Predictions of a model fitted to DFT (not simulated directly).

Ba$_2$Mg$_2$Al$_2$O$_7$ (barium magnesium aluminum oxide) in P312, (0001) surface plane by an ML model of the study of adsorption in HSE06+D4 (starting from r2SCAN's structures) → ΔE_H* (HSE06+D4) 0.70 eV
Mg-Au-Zn compound Mg$_2$Au$_8$Zn in Immm, (001) surface plane by an ML model of the study of adsorption in HSE06+D4 (starting from r2SCAN's structures) → ΔE_H* (HSE06+D4) 0.06 eV
Cu$_3$Zn$_3$Al$_2$TiCa in P$\bar{1}$, (101) surface plane by ML-RPBE → adsorption energy of atomic nitrogen at the GGA-RPBE level -1.22 eV
Ti-Pt-Cu-Zn compound TiPtCu$_2$Zn in P2$_1$/m, (100) surface plane by ML-RPBE → adsorption energy of atomic hydrogen at the GGA-RPBE level -0.24 eV
ZnTb$_2$Te$_4$ (zinc terbium telluride) in P2/m, (001) surface plane by an ML model of the study of adsorption in HSE06 (starting from r2SCAN+rVV10's structures) → oxygen adsorption energy calculated with the HSE06 hybrid functional 0.80 eV
Ni$_4$PtS$_4$ (nickel platinum sulfide) in I$\bar{4}$2m, (112) surface plane by ML-RPBE → adsorption energy of atomic carbon at the GGA-RPBE level 3.08 eV
Ta-Cu-Sn compound TaCu$_2$Sn in P4/mmm, (201) surface plane by an ML model of the study of adsorption in HSE06+D4 (starting from r2SCAN's structures) → ΔE_H* (HSE06+D4) -0.96 eV
Zr-Ti-Mn compound Zr$_3$Ti$_2$Mn$_3$ in P6$_3$/mmc, (0001) surface plane by an ML model of the study of adsorption in HSE06 (starting from r2SCAN's structures) → oxygen adsorption energy calculated with the HSE06 hybrid functional -3.09 eV
Ti-Cr-In compound TiCr$_3$In$_2$ in P$\bar{3}$m1, (11$\bar{2}$0) surface plane by ML-r²SCAN → adsorption energy E$_{ads}$ of N at the r2SCAN level -1.97 eV
Cd$_{15}$O$_{16}$ (cadmium oxide) in R$\bar{3}$m, (10$\bar{1}$4) surface plane by ML-BEEF-vdW, on RPBE's structures → adsorption energy ΔE_O calculated with the BEEF-vdW functional 2.49 eV
TaNi5Cu2 in I4/mmm, (114) surface by ML-r²SCAN → adsorption energy E$_{ads}$ of O at the r2SCAN level -1.04 eV
Ti$_6$Cl$_5$ (titanium chloride) in C2/m, (131) surface plane by an ML model of the study of adsorption in HSE06 (starting from r2SCAN's structures) → oxygen adsorption energy calculated with the HSE06 hybrid functional -1.82 eV
WZnBiNaO$_6$ in P2$_1$, (001) surface plane by an ML model of the study of adsorption in HSE06 (starting from r2SCAN's structures) → OH adsorption energy (HSE06) 2.05 eV
FeTi2 in P4/mmm, (110) surface by ML-RPBE → ΔE_HCOO* (RPBE) -3.20 eV
Chevrel phase Mo$_6$YbSe$_8$, (11$\bar{2}$0) surface plane by ML-r²SCAN → adsorption energy E$_{ads}$ of S at the r2SCAN level -0.41 eV
V-Re-In compound V$_3$ReIn$_8$ in C2/m, (20$\bar{1}$) surface plane by ML-RPBE → adsorption energy of atomic oxygen at the GGA-RPBE level -0.50 eV
RhYAsO in P4/nmm, (102) surface plane by ML-RPBE → adsorption energy of atomic hydrogen at the GGA-RPBE level -0.13 eV
Cr-Cu compound CrCu$_3$ in Pm$\bar{3}$m, (111) surface plane by ML-r²SCAN → adsorption energy E$_{ads}$ of F at the r2SCAN level -1.13 eV
Ti$_3$P$_4$ (titanium(IV) phosphide) in P6/mmm, (20$\bar{2}$1) surface plane by an ML model of the study of adsorption in HSE06 (starting from r2SCAN's structures) → hydrogen adsorption energy calculated with the HSE06 hybrid functional -0.37 eV
HoCrSc in Imma, (011) surface by ML-r²SCAN → adsorption energy E$_{ads}$ of H at the r2SCAN level -1.05 eV
Zn-Pd compound ZnPd in R$\bar{3}$m, (10$\bar{1}$7) surface plane by ML-r²SCAN → adsorption energy E$_{ads}$ of H at the r2SCAN level -0.24 eV
wurtzite nickelous oxide, (10$\bar{1}$0) surface plane by ML-r²SCAN → adsorption energy E$_{ads}$ of Cl at the r2SCAN level -0.58 eV
Li-Pd-Zn compound Li$_5$Pd$_4$Zn$_2$ in P2/m, (100) surface plane by an ML model of the study of adsorption in HSE06 (starting from r2SCAN's structures) → chlorine adsorption energy calculated with the HSE06 hybrid functional -2.32 eV
KZr$_3$Mo$_{10}$S$_{26}$ (potassium zirconium molybdenum sulfide) in P$\bar{6}$, (0001) surface plane by ML-RPBE → adsorption energy of atomic carbon at the GGA-RPBE level 4.50 eV
CaY6NiC10 in Pm, (30-1) surface by ML-r²SCAN → E$_{ads}$ of CO (r2SCAN) -1.87 eV
CaIr$_3$Si$_7$ (calcium iridium silicide) in R$\bar{3}$c, (01$\bar{1}$2) surface plane by ML-RPBE → adsorption energy of atomic hydrogen at the GGA-RPBE level -0.50 eV
Co-Ni compound Co$_7$Ni$_5$ in Pmm2, (001) surface plane by ML-RPBE → adsorption energy of atomic oxygen at the GGA-RPBE level 0.16 eV
Nb$_2$Se (niobium selenide) in P4/nmm, (001) surface plane by an ML model of the study of adsorption in HSE06 (starting from r2SCAN's structures) → nitrogen adsorption energy calculated with the HSE06 hybrid functional 1.40 eV
K2La3Hf4Ta2N11 in P-3m1, (10-11) surface by ML-RPBE → adsorption energy of atomic oxygen at the GGA-RPBE level -1.72 eV
EuAu$_{21}$In$_6$N$_7$ (europium gold indium nitride) in R$\bar{3}$, (14$\bar{5}$0) surface plane by an ML model of the study of adsorption in HSE06 (starting from r2SCAN's structures) → hydrogen adsorption energy calculated with the HSE06 hybrid functional -0.56 eV
Sr-Sc-Al compound Sr$_3$Sc$_3$Al$_2$ in Pmmm, (100) surface plane by an ML model of the study of adsorption in HSE06+D4 (starting from r2SCAN's structures) → adsorption energy E$_{ads}$ of HCOO calculated using HSE06 with the D4 dispersion correction -3.88 eV
Sr$_3$Sn$_2$O$_7$ (strontium tin oxide) in Cmcm, (011) surface plane by an ML model of the study of adsorption in HSE06 (starting from r2SCAN's structures) → hydrogen adsorption energy calculated with the HSE06 hybrid functional -0.58 eV